Properties predicted by machine learning for real and hypothetical materials (not calculations):

Crystal & Symmetry & Case & Theory & Result \\
\hline
Ag2CdGeSe4 & Pna21 & - & ML-DFT (r2SCAN) & elastic constant (C12) 43 GPa \\
Ca3In2P4 & Pnnm & - & ML-r²SCAN+rVV10 and r²SCAN & electron polaron binding 22 meV \\
PbAu$_{2}$F$_{8}$ & I422, no. 97 & - & ML-r²SCAN+rVV10 & formation energy with spin-orbit coupling -1.63 eV/atom \\
Pt3Ti2Zn2 & C2/m & - & ML-DFT (r2SCAN) & interband ε2 (1.25 eV) 30.6 \\
Sr$_{4}$YSe$_{6}$O$_{18}$ & P$\bar{1}$, no. 2 & - & ML-DFT (r2SCAN) & hole Frohlich coupling 10.8 \\
Li3Ca2AsN4 & P21 & - & ML-DFT (r2SCAN) & volume 11.7 Å³/atom \\
Zn$_{2}$Ge$_{2}$As$_{3}$P & C2, no. 5 & at 300 K & ML-r²SCAN+rVV10 & lattice thermal conductivity 19.5 W/(m K) \\
Al$_{2}$Ga$_{5}$Co$_{5}$Mo$_{2}$ & Fmmm, no. 69 & - & ML-DFT (r2SCAN) & bulk over shear modulus 1.91 \\
InRh$_{5}$Si & P4/mmm, no. 123 & - & ML-DFT (r2SCAN) & sunlight absorbed by an opaque piece 32.0 % \\
C$_{6}$H$_{2}$N$_{6}$O$_{2}$ & P2$_{1}$/c, no. 14 & - & ML-r²SCAN shifted to the HSE06 gap & efficiency of an ideal solar cell 0.5 μm thick by direct absorption 0.3 % \\
hafnium tungstate & P$\bar{3}$1c, no. 163 & - & ML-r²SCAN+rVV10 & electron mass (in the ab plane) 0.76 m_e \\
Y4Sn2C & I4/mmm & - & ML-DFT (r2SCAN) & cohesive energy with spin-orbit coupling 5.18 eV/atom \\